LuY3Ti4O14 in R-3m was studied in ML-DD-r2SCANH with spin-orbit coupling, where its estimated band gap E$_{g}$ equals 5.04 eV.
Within ML-r2SCAN+U, BaMn(SO$_{4}$)$_{2}$ in P321 is found to have an estimated band gap E$_{g}$ of 5.14 eV.
Within ML-r2SCAN, a neutral Ca vacancy in Ca8In3 in P-1 (Ca-rich) is found to have a formation enthalpy of 0.96 eV.
BiSe$_{3}$ in C2 was studied in ML-r2SCAN+rVV10, where its K$_{0}$ equals 22.7 GPa.
Within ML-r2SCAN, La$_{4}$IrAu in P2$_{1}$/m is found to have a plasma energy of 2.29 eV.
Cu$_{6}$Zn$_{3}$As$_{4}$Se$_{12}$ in R3 was studied in ML-HSE06, where its ε$_{∞}$ equals 9.9.
Within ML-r2SCAN, glassy Se$_{96}$Sn$_{4}$ (remark: a learned potential made the glass) is found to have a DC dielectric constant of 8.6.
CaIn2 in P6/mmm was studied in ML-r2SCAN, quasi-harmonic to first order, where its direction-averaged linear expansion coefficient α$_{L}$(300 K) computed with the r2SCAN functional equals 19.4 10⁻⁶/K.
Rh$_{5}$Nb$_{6}$Al in Immm was studied in ML-r2SCAN, where its plasma energy equals 4.93 eV.
Pd(001) deposited on VSi-terminated V$_{3}$Si(001) was studied in ML-r2SCAN+rVV10 (remark: this method failed a lab check), where its interfacial cleavage energy equals 5.01 J/m2.
Within ML-r2SCAN+rVV10, glassy Ba$_{0.68}$Si$_{0.25}$Sc$_{0.07}$O$_{0.51}$N$_{0.51}$ (remark: a learned potential made the glass) is found to have a Young's modulus (Y) of 48.4 GPa.
Within ML-r2SCAN+rVV10, Ba and Sb on each other's sites in Ba4Sb2Te in Pbam (charge: 0) is found to have an antisite pair formation energy (nearby sites) of 4.35 eV.